# Machine-learning estimates (not simulated directly)

We ran ML-HSE06 with spin–orbit coupling on the Ga0.0625Al0.9375As/Cd0.3125Mg0.6875S0.125Se0.875 interface, coherently strained to (001)-oriented GaSb (remark: this method failed a lab check) and found that its conduction band offset (Cd0.3125Mg0.6875S0.125Se0.875 relative to Al0.9375Ga0.0625As) is -0.02 eV.